Output of a DFT surrogate for known or invented materials

orthorhombic InSr3Ge (Cmcm, orthorhombic)
functional: ML-r2SCAN
universal elastic anisotropy index: 0.44

orthorhombic Pd10YSr (Pmmm, orthorhombic)
functional: ML-r2SCAN
universal elastic anisotropy index: 0.33

Cu6InBa (P4/mmm)
functional: ML-r2SCAN
universal elastic anisotropy index: 1.81

rhombohedral AlNi6Ba2As (R-3m, rhombohedral)
functional: ML-r2SCAN
universal elastic anisotropy index: 0.90

Sc3Pt2Ag3 (P-62m)
functional: ML-r2SCAN
universal elastic anisotropy index: 0.151

monoclinic MgCa2P2 (P2, monoclinic)
functional: ML-r2SCAN
universal elastic anisotropy index: 0.30

monoclinic MoSe2Br2 (Cc, monoclinic)
functional: ML-r2SCAN+rVV10
universal elastic anisotropy index: 2.37

monoclinic Ni3Hf2Mg2 (C2/m, monoclinic)
functional: ML-r2SCAN
universal elastic anisotropy index: 1.17